Estimated by a model fitted to DFT

compound & method & remark & work of separation [J/m²] \\
\hline
Cmcm CaTi2O4(001) on P63/mmc MoSe2(0001) & ML-estimated r2SCAN+rVV10 & this method failed a lab check: work of separation & 1.22 \\
I4/mmm Sr3Ti2O7(001) on I-42m Ag2ZnSnS4(110) & ML-estimated r2SCAN+rVV10 & - & 0.55 \\
trigonal MgBr$_{2}$ (0001)/β-BaO$_{2}$H$_{2}$ (001) interface & ML-estimated r2SCAN+rVV10 & - & 0.27 \\
ε-GaSe (0001)/orthorhombic RbO (011) interface & ML-estimated r2SCAN+rVV10 & - & 0.25 \\
P63/mmc Ti2GaN(0001) on Pm-3m PdCu3(111) & ML-estimated r2SCAN+rVV10 & - & 4.5 \\
P6/mmm BaAg5(0001) on Fm-3m SrCl2(111) & ML-estimated r2SCAN+rVV10 & this method failed a lab check: work of separation & 0.34 \\
orthorhombic TiGe$_{2}$ (010)/cubic PrB$_{6}$ (111) interface & ML-estimated r2SCAN+rVV10 & - & 1.6 \\
RuAl (110) on a Sn-terminated Ti$_{2}$SnC (0001) substrate & ML-estimated r2SCAN+rVV10 & this method has passed no lab check, and failed one on pairs that react & 3.05 \\
R-3m PdCoO2(01-12) on P-3m1 Hf2N2S(0001) & ML-estimated r2SCAN+rVV10 & this method failed a lab check: work of separation & 1.94 \\
fcc Al (110)/rhombohedral Bi$_{2}$Se$_{3}$ (0001) interface & ML-estimated r2SCAN+rVV10 & this method failed a lab check: work of separation & 0.5 \\
trigonal Ta$_{2}$C (10$\bar{1}$0)/rhombohedral Ni$_{3}$C (11$\bar{2}$3) interface & ML-estimated r2SCAN+rVV10 & - & 5.89 \\
cubic CuCl (100)/c-BN (100) interface & ML-estimated r2SCAN+rVV10 & - & 1.22 \\
rhombohedral CaCN$_{2}$ (01$\bar{1}$2)/cubic CaTe (100) interface & ML-estimated r2SCAN+rVV10 & - & 0.41 \\
cubic ScPt (110)/orthorhombic Co$_{2}$Si (101) interface & ML-estimated r2SCAN+rVV10 & - & 3.63 \\
Im-3m Mo(110) on P-4m2 CdZnTe2(100) [zincblende (110)] & ML-estimated r2SCAN+rVV10 & this method failed a lab check: work of separation & 2.02 \\
orthorhombic HfSi (110)/orthorhombic Ru$_{5}$Si$_{3}$ (010) interface & ML-estimated r2SCAN+rVV10 & - & 4.41 \\
L12 NbIr$_{3}$ (110)/tetragonal BaWO$_{4}$ (001) interface & ML-estimated r2SCAN+rVV10 & this method failed a lab check: work of separation & 1.18 \\
Fm-3m NiSi2(111) on P-3m1 Ti2O(0001) & ML-estimated r2SCAN+rVV10 & - & 4.03 \\
tetragonal Sn (100)/orthorhombic CoB (210) interface & ML-estimated r2SCAN+rVV10 & - & 1.98 \\
A15 Nb$_{3}$Au (100)/tetragonal ZnSnAs$_{2}$ (100) interface & ML-estimated r2SCAN+rVV10 & this method failed a lab check: work of separation & 3.11 \\
cubic V$_{3}$Si (111)/hexagonal Nb$_{2}$AlC (0001) interface & ML-estimated r2SCAN+rVV10 & - & 4.38 \\
D022 NbGa$_{3}$ (112)/tetragonal ZrSiSe (001) interface & ML-estimated r2SCAN+rVV10 & - & 1.08 \\
P-3m1 Ti2O(01-11) on Imm2 Cu2GeTe3(010) & ML-estimated r2SCAN+rVV10 & - & 1.7 \\
orthorhombic LaRh (010)/cubic TiN (100) interface & ML-estimated r2SCAN+rVV10 & - & 1.23 \\